These calculated values have been blurred a little, so none is exact

compound & symmetry & system & functional & remark & transition level above valence band (+1/0) [eV] \\
\hline
HfO2 & Pca21 & substitutional C on the O site with C on the O sublattice as its nearest neighbour & approximate HSE06 & a level of C_O–C_O may be missing & 3.27 \\